formula & symmetry & case & method & solution enthalpy referenced to the pure solute element [eV] \\
\hline
niobium & P6$_{3}$/mmc, hexagonal & tin dissolved at low concentration & ML-r²SCAN & -0.9 \\